Values estimated by a neural network (not first-principles results):

When Co$_3$Ga [I4/mmm] is calculated with ML-r2SCAN, the absorptive part of the interband relative permittivity at 1.25 eV is 24.5.
When PtZr$_2$Ru$_5$Ca$_2$ [P4/mbm] is calculated with ML-r2SCAN, the absorptive part of the interband relative permittivity at 1.25 eV is 31.5.
When YGdAs$_2$ [R-3m] is calculated with ML-r2SCAN, the absorptive part of the interband relative permittivity at 1.25 eV is 11.5.
We ran ML-r2SCAN on LaRh$_4$In$_8$ [I4/mmm] and found that its absorptive part of the interband relative permittivity at 1.25 eV is 21.4.
We ran ML-r2SCAN on TiIn$_6$Ga$_4$Fe$_2$Sn$_6$Bi [C2/m] and found that its absorptive part of the interband relative permittivity at 1.25 eV is 58.0.
When ThRuC$_2$ [Pnma] is calculated with ML-r2SCAN, the absorptive part of the interband relative permittivity at 1.25 eV is 22.7.
When Sc$_2$PdCuAs$_2$O$_2$ [P-4m2] is calculated with ML-r2SCAN, the absorptive part of the interband relative permittivity at 1.25 eV is 3.42.
We ran ML-r2SCAN on Hf2ZrCoSn4Ru [I4/mcm] and found that its absorptive part of the interband relative permittivity at 1.25 eV is 26.7.